Neural-network predictions for real and hypothetical materials (not simulated directly).

* La2ZnSnS5 (Cmc21): ML-r²SCAN+rVV10 and r²SCAN max. energy harvesting FoM 2.24 GPa
* MgSiAsP (Cc): ML-r²SCAN+rVV10 and r²SCAN max. energy harvesting FoM 0.90 GPa
* Rb3TaSe2S2 (Cmm2): ML-r²SCAN+rVV10 and r²SCAN max. energy harvesting FoM 0.46 GPa
* RbPb(CO3)F (P-62m): ML-DFT (r2SCAN) max. energy harvesting FoM 0.89 GPa